Q: What does ML-DD-RSH-CAM give for F vacancy in Li2AgF4 (space group P21/c) (remark: further charges may be stable)?
A: The (0/+1) CTL above the VBM is 4.0 eV.

Task: estimate the ML-r2SCAN with HSE06 band edges result for a Sm substitutional on Sr in tetragonal HfSr₂O₄ (space group I4/mmm) (remark: further charges may be stable; 4f levels left out).
Answer: (0/+1) CTL above the VBM 5.1 eV

Q: What does ML-HSE06 give for Ce on Lu's site in Lu2Si2O7 (space group C2/m) (remark: further charges may be stable)?
A: The (0/+1) CTL above the VBM is 3.0 eV.

Q: What does ML-HSE06 give for an Y substitutional on Ca in fluorite CaF₂ (remark: further charges may be stable)?
A: The (0/+1) CTL above the VBM is 8.4 eV.

Task: estimate the ML-HSE06 result for S on In's site in Y3InS6 (space group Cmc21) (remark: further charges may be stable).
Answer: (0/+1) CTL above the VBM 1.0 eV

Q: What does ML-HSE06 give for Hf on Y's site in YZnTlSe4 (space group Imma) (remark: further charges may be stable)?
A: The (0/+1) CTL above the VBM is 0.8 eV.

Task: estimate the ML-DD-RSH-CAM result for interstitial H in Mg2B24C (space group P-4n2) (remark: further charges may be stable).
Answer: (0/+1) CTL above the VBM 2.5 eV

Q: What does ML-HSE06 give for a Hf substitutional on Ca in orthorhombic Sc₂CaTe₄ (space group Pnma) (remark: further charges may be stable)?
A: The (0/+1) CTL above the VBM is 0.9 eV.

Task: estimate the ML-HSE06 result for a P vacancy in monoclinic Hf₂O₉P₂ (space group C2/m) (remark: further charges may be stable).
Answer: (0/+1) CTL above the VBM 2.3 eV

Task: estimate the ML-r2SCAN with HSE06 band edges result for the H interstitial in monoclinic Al₃Mg₂LuO₈ (space group P2) (remark: further charges may be stable).
Answer: (0/+1) CTL above the VBM 4.7 eV

Task: estimate the ML-r2SCAN with HSE06 band edges result for a W vacancy in trigonal WLuFeO₆ (space group P-31c) (remark: further charges may be stable).
Answer: (0/+1) CTL above the VBM 1.4 eV

Task: estimate the ML-DD-RSH-CAM result for a Nb substitutional on Hf in triclinic ordered Hf₀.₅Ti₀.₅O₂ (space group P-1) (remark: further charges may be stable).
Answer: (0/+1) CTL above the VBM 4.2 eV

Task: estimate the ML-r2SCAN+rVV10 with HSE06 band edges result for the H interstitial in triclinic Po₂O₃Cl₂ (space group P-1) (remark: further charges may be stable).
Answer: (0/+1) CTL above the VBM 3.1 eV

Q: What does ML-DD-RSH-CAM give for a N vacancy in orthorhombic Ba₇GeN₆ (space group Pbcn) (remark: further charges may be stable)?
A: The (0/+1) CTL above the VBM is 2.1 eV.

Q: What does ML-HSE06 give for La on the Ag site in hexagonal AgScLa₄O₈ (space group P-6c2) (remark: further charges may be stable)?
A: The (0/+1) CTL above the VBM is 3.3 eV.

Task: estimate the ML-r2SCAN with HSE06 band edges result for a Cl substitutional on O in trigonal V₂YbK₃O₈ (space group P-3m1) (remark: further charges may be stable).
Answer: (0/+1) CTL above the VBM 2.6 eV

Task: estimate the ML-HSE06 result for a Ca substitutional on Ba in tetragonal ZnBa₂N₂ (space group I4/mmm) (remark: further charges may be stable).
Answer: (0/+1) CTL above the VBM 0.0 eV

Task: estimate the ML-r2SCAN with HSE06 band edges result for an As substitutional on Se in tetragonal Cu₂BiLaO₂Se₂ (space group P4mm) (remark: further charges may be stable).
Answer: (0/+1) CTL above the VBM 0.2 eV

Task: estimate the ML-r2SCAN with HSE06 band edges result for a Te substitutional on As in tetragonal Co₅Ta₄As₅ (space group I-4) (remark: further charges may be stable).
Answer: (0/+1) CTL above the VBM 1.9 eV

Task: estimate the ML-DD-RSH-CAM result for a Ca substitutional on Ba in orthorhombic SrBaOTe (space group Cmcm) (remark: further charges may be stable).
Answer: (0/+1) CTL above the VBM 0.4 eV

Q: What does ML-HSE06 give for a Co substitutional on Cu in tetragonal MgCu₂GeTe₄ (space group I-42m) (remark: further charges may be stable)?
A: The (0/+1) CTL above the VBM is 0.5 eV.

Q: What does ML-HSE06 give for a H self-interstitial in triclinic MgBiO₄·H₂O (space group P-1) (remark: further charges may be stable)?
A: The (0/+1) CTL above the VBM is 2.4 eV.

Task: estimate the ML-HSE06 result for a Lu vacancy in monoclinic TaLuO₄ (space group P2/c) (remark: further charges may be stable).
Answer: (0/+1) CTL above the VBM 1.0 eV

Q: What does ML-r2SCAN with HSE06 band edges give for a Nb substitutional on Ti in triclinic ordered Hf₀.₇₅Ti₀.₂₅O₂ (space group P-1) (remark: further charges may be stable)?
A: The (0/+1) CTL above the VBM is 3.7 eV.

Task: estimate the ML-HSE06 result for an O self-interstitial in cubic Lu₂ZnO₄ (space group Fd-3m) (remark: further charges may be stable).
Answer: (0/+1) CTL above the VBM 0.8 eV

Q: What does ML-r2SCAN+rVV10 with HSE06 band edges give for a Ho substitutional on Zn in orthorhombic ZnErCsSe₃ (space group Cmcm) (remark: further charges may be stable; 4f levels left out)?
A: The (0/+1) CTL above the VBM is 2.6 eV.

Task: estimate the ML-r2SCAN with HSE06 band edges result for an O vacancy in orthorhombic Ga₂SrO₄ (space group Imma) (remark: further charges may be stable).
Answer: (0/+1) CTL above the VBM 2.9 eV

Task: estimate the ML-HSE06 result for a Sb substitutional on Ge in cubic Ge₃N₄ (space group Fd-3m) (remark: further charges may be stable).
Answer: (0/+1) CTL above the VBM 3.4 eV

Task: estimate the ML-DD-RSH-CAM result for a S vacancy in monoclinic Sc₃Hf₂Cs₃S₁₀ (space group P2₁/m) (remark: further charges may be stable).
Answer: (0/+1) CTL above the VBM 2.8 eV

Q: What does ML-HSE06 give for a F substitutional on S in cubic ordered Hg₀.₇₅Zn₀.₂₅S (space group P-43m) (remark: further charges may be stable)?
A: The (0/+1) CTL above the VBM is 1.0 eV.

Task: estimate the ML-HSE06 result for the H interstitial in monoclinic BiGd₃O₆ (space group C2/m) (remark: further charges may be stable).
Answer: (0/+1) CTL above the VBM 2.4 eV

Task: estimate the ML-DD-RSH-CAM result for a Fe substitutional on Ga in orthorhombic Ga₂ZnO₄ (space group Imma) (remark: further charges may be stable).
Answer: (0/+1) CTL above the VBM 1.2 eV